Bi2MgSrO5 (P2_1/c), point defect V_Sr by ML-DD-RSH-CAM (remark: further charges may be stable) -> acceptor ionization energy (0/-1) 1.37 eV
RuP4 (P-1), O on P's site by ML-r2SCAN with HSE06 band edges (remark: further charges may be stable) -> acceptor ionization energy (0/-1) 1.43 eV
CaMgSbF (P4/nmm), Ca vacancy by ML-HSE (remark: further charges may be stable) -> acceptor ionization energy (0/-1) 0.00 eV
AgSrAsO4 (Cmcm), point defect N_As by ML-DD-RSH-CAM (remark: further charges may be stable) -> acceptor ionization energy (0/-1) 3.20 eV